# Values estimated by a neural network for known or invented materials

We ran ML-DFT (r2SCAN) on VMoTe4 (space group Cm, monoclinic) and found that its electron-phonon resistivity at 300 K is 116 uOhm cm.
When a-SiO2/(Tl,Mo)O_x/a-HfO2 (Tl:Mo = 75:25 in the interlayer) is calculated with ML-DFT (r2SCAN) (remark: a learned potential made the glass; this method failed a lab check; the HfO2 is largely crystalline), the ΔV_T is -1.003 V.